The ML-estimated dielectric constant of La2Lu2MnFe2O10 is 30.0.

KTa₀.₇₉Nb₀.₂₁O₃ — ML-estimated static dielectric constant: 1790

HZnVO4 | ML-estimated static relative permittivity | 11.3